Estimated by a model fitted to DFT

At the ML-estimated r2SCAN+rVV10 level, a tungsten monoboride (001)/iron trigallide (001) junction (remark: this method failed a lab check: work of separation) shows an interfacial work of separation of 2.99 J m-2.

At the ML-estimated r2SCAN+rVV10 level, a NaInS₂ (101̄4)/lanthanum chromite (001) junction shows an interfacial work of separation of 0.78 J m-2.

At the ML-estimated r2SCAN+rVV10 level, a hafnium digermanide (001)/Sb₂Te (0001) junction shows an interfacial work of separation of 0.73 J m-2.

At the ML-estimated r2SCAN+rVV10 level, Fm-3m CaF2(111) on R-3 MnTiO3(01-12) shows an interfacial work of separation of 0.9 J m-2.

At the ML-estimated r2SCAN+rVV10 level, Fm-3m Au(111) on Fd-3m MgAl2O4(111) (remark: this method failed a lab check: work of separation) shows an interfacial work of separation of 1.56 J m-2.

At the ML-estimated r2SCAN+rVV10 level, Pm-3m LaSn3(110) on Pm-3m HfIr3(111) shows an interfacial work of separation of 2.97 J m-2.

At the ML-estimated r2SCAN+rVV10 level, a vanadium (111)/SmRh (111) junction shows an interfacial work of separation of 4.24 J m-2.

According to ML-estimated r2SCAN+rVV10, R-3m LiPb(10-11) on P4/mbm Hf3Ge2(100) has an interfacial work of separation of 2.21 J m-2.